# Learned estimates of DFT results for possibly hypothetical materials

| Compound | Symmetry | Functional | Result |
|---|---|---|---|
| CoHf2Mn3 | P6_3/mmc | ML-r²SCAN | highest spin moment in any atom-centred sphere 3.0 μB |
| Au6Cd5CuHoSc6 | Immm | ML-r²SCAN | crystal density 10 g/cm³ |
| ZnF2 (110) grown on Al4GeO4 (110) [Cmc2_1] | - | ML-r2SCAN+rVV10 with HSE06 band edges | conduction band lineup (ZnF2 measured from Al4GeO4) -0.8 eV |
| Ca6S5Te | C2/m | ML-r2SCAN+rVV10 | energy separation to the next conduction band 0.9 eV |